BaY2ZnTe5 (space group I4/mcm) by ML-r2SCAN shifted to the HSE06 gap => static refractive index n(0) 3.0
BiAs3O6 (space group P-3) by ML-r2SCAN+rVV10 shifted to the HSE06 gap => static refractive index n(0) 2.0
Tl2SeI2Br4 (space group #87) by ML-r2SCAN+rVV10 shifted to the HSE06 gap => static refractive index n(0) 2.7
LiTiOF (space group #7) by ML-r2SCAN shifted to the HSE06 gap => static refractive index n(0) 2.5
Ag8InGa7O16 (space group C2/m) by ML-r2SCAN shifted to the HSE06 gap => static refractive index n(0) 2.2
strontium magnesium sulfide (Sr2Mg3S5) (space group #12) by ML-r2SCAN shifted to the HSE06 gap => static refractive index n(0) 2.1
LiYScAgTe4 (space group #4) by ML-r2SCAN shifted to the HSE06 gap => static refractive index n(0) 3.0
HgSiSO6 (space group #221) by ML-r2SCAN shifted to the HSE06 gap => static refractive index n(0) 1.9
Ba2CuTaO6 (space group C2/m) by ML-r2SCAN shifted to the HSE06 gap => static refractive index n(0) 2.5
Cs6KInH30Ru4 (space group P21) by ML-r2SCAN shifted to the HSE06 gap + spin-orbit coupling => static refractive index n(0) 1.8
palladous sulfate (PdSO4) (space group #84) by ML-r2SCAN shifted to the HSE06 gap => static refractive index n(0) 1.9
GeW18S35 (space group P3m1) by ML-r2SCAN shifted to the HSE06 gap => static refractive index n(0) 3.4
NaAlP4O12 (space group #14) by ML-r2SCAN shifted to the HSE06 gap + spin-orbit coupling => static refractive index n(0) 1.55
Mn2HF3 (space group C2/m) by ML-r2SCAN+U shifted to the HSE06 gap => static refractive index n(0) 1.58
LiIn3P2S2 (space group #115) by ML-r2SCAN shifted to the HSE06 gap + spin-orbit coupling => static refractive index n(0) 2.6
cesium cerium silver sulfide (CsCeAgS3) (space group #63) by ML-r2SCAN+rVV10 shifted to the HSE06 gap => static refractive index n(0) 2.5